Machine-learning estimates, not calculations

1. LuVO4(100) [I4_1/amd] on top of YPO4(100) [I4_1/amd]: estimated r2SCAN+rVV10 W_sep 1.78 J/m^2
2. HoMg(100) [Pm-3m] on top of BN(111)A [F-43m]: estimated r2SCAN+rVV10 (remark: this method failed a lab check: work of separation) W_sep 3.43 J/m^2